Machine-learning estimates, not calculations

| formula | space group | system | method | pairing energy (isolated defects minus complex) for (Zr$_{\mathrm{Hf}}$-Ni$_{\mathrm{i}}$)$^{••}$ from Zr$_{\mathrm{Hf}}^{×}$ + Ni$_{\mathrm{i}}^{••}$ [eV] |
|---|---|---|---|---|
| monoclinic hafnium dioxide | No. 14 | Ni interstitial defect neighboring a Zr substitutional on Hf | surrogate DFT-HSE06 | 0.03 |